# Predictions of a model fitted to DFT (not simulated directly)

ML-r2SCAN+U run on Hf₁₂Pd₃Se₉N₃O (Cmm2, no. 35) (remark: without LO-TO splitting) finished: maximum zone-center phonon frequency (no LO-TO splitting) = 633 cm-1
ML-r2SCAN run on La₂YZr₂Co₁₀ (R-3m, no. 166), (10-14) surface finished: work function = 3.11 eV
ML-r2SCAN+rVV10 run on bilayer MgBiSe3 (remark: this method failed a lab check) finished: work of separation W_sep = 0.316 J/m2
ML-r2SCAN run on AgCd₂InSe₄ (I-42m, no. 121) finished: hole effective mass = 0.75 m₀
ML-r2SCAN+rVV10 run on amorphous Ga₄₇Si₂₁N₃₂ (2.755 g/cc) (remark: a learned potential made the glass) finished: ΔE_form = -0.35 eV atom⁻¹
ML-r2SCAN run on Ca₃Zr₃Ni₃B₆N₄ (P4/nmm, no. 129) finished: r2SCAN plasma frequency = 3.09 eV
ML-r2SCAN+U+rVV10 run on TiAlO₄ (P-1, no. 2) finished: K0 = 187 GPa
ML-r2SCAN+U run on NaPbCoO₄ (Imma, no. 74) finished: effective mass of electrons = 0.54 m₀